Estimated by a model fitted to DFT

ML-r2SCAN+rVV10 gives the Ga(010)/Li₂CO₃(001) (zabuyelite type) interface (remark: this method failed a lab check: a work of adhesion's change between two substrates) a work of separation (WoS) of 0.3 J m⁻².
ML-r2SCAN+rVV10 predicts that the P2₁/m PbTi₃O₇(001)/P6₃/mmc InGaO₃(0001) interface has a work of interfacial separation of 1.1 J m⁻².
ML-r2SCAN+rVV10 gives Fd-3m ZrMo2(111) on R-3m Sr3V2O8(0001) (remark: this method failed a lab check: work of separation) a work of interfacial separation of 2.1 J m⁻².
ML-r2SCAN+rVV10 predicts that P6422 TaSi2(10-10) on Immm RbO(011) (remark: this method failed a lab check: work of separation) has a work of interfacial separation of 1.4 J m⁻².
ML-r2SCAN+rVV10 gives the Fm-3m Ir(110)/Pnnm Ti₂Se(010) interface a work of interfacial separation of 5.1 J m⁻².
ML-r2SCAN+rVV10 predicts that the Fm-3m KCl(110)/Cc Cu₂SiS₃(010) interface has a work of interfacial separation of 0.3 J m⁻².
ML-r2SCAN+rVV10 predicts that the Fd-3m YPt₂(111)/I4/mcm Ni₂B(110) interface has a work of interfacial separation of 3.7 J m⁻².
ML-r2SCAN+rVV10 predicts that the Ca(111)/SrO(001) (rock salt type) interface (remark: this method failed a lab check: a work of adhesion's change between two substrates) has a work of separation (WoS) of 0.8 J m⁻².
ML-r2SCAN+rVV10 predicts that P-31m CaSb2O6(10-12) on Cm AlGa3N4(010) [wurtzite (11-20)] has a work of interfacial separation of 1.6 J m⁻².
ML-r2SCAN+rVV10 gives Immm V3B4(110) on Fd-3m Ti2C(100) a work of interfacial separation of 4.2 J m⁻².
ML-r2SCAN+rVV10 gives the Pm-3m VTc(110)/Pnma Ba₃GeO(010) interface (remark: this method failed a lab check: work of separation) a work of interfacial separation of 1.4 J m⁻².
ML-r2SCAN+rVV10 predicts that P63/mcm Ta5N6(0001) on P63/mmc AlTi4N3(0001) has a work of interfacial separation of 2.9 J m⁻².
ML-r2SCAN+rVV10 gives the Pm-3n W(110)/Pbcn Mo₂C(010) interface a work of interfacial separation of 5.5 J m⁻².
ML-r2SCAN+rVV10 gives the P6₃/mmc Ti₃Al(0001)/Pnma TiB(101) interface a work of interfacial separation of 4.6 J m⁻².
ML-r2SCAN+rVV10 predicts that the Pm-3m ErMg(111)/Fm-3m NbN(100) interface has a work of interfacial separation of 2.5 J m⁻².
ML-r2SCAN+rVV10 predicts that the Pm-3m ZrRh₃(100)/Pm-3m AuZn(111) interface has a work of interfacial separation of 3.8 J m⁻².